A fitted model's guesses for materials that may not exist (not calculations).

When indium oxide (100) (C2/m, monoclinic) is calculated with ML-r2SCAN+U+rVV10, the surface energy γ is 0.95 J/m2. When Mg2CuAg3Se12 (011) (Ibam, orthorhombic) is calculated with ML-r2SCAN+rVV10, the surface energy γ is 0.41 J/m2. We ran ML-r2SCAN meta-GGA on HfFe (01-18) (R-3m, rhombohedral) and found that its surface energy γ is 2.30 J/m2. When Sc2Mg2B3 (10-12) (P-3m1, trigonal) is calculated with ML-r2SCAN meta-GGA, the surface energy γ is 1.45 J/m2.